Estimated by a model fitted to DFT

Formula; Theory; Work of separation W_sep [J m-2]
Pmmn Ag3Sn(021) on Pnma PtGe(011); ML-predicted r²SCAN+rVV10; 1.58
LiRhO2(0001) (R-3m)/CuAlTe2(103) (I-42d) interface; ML-predicted r²SCAN+rVV10; 0.56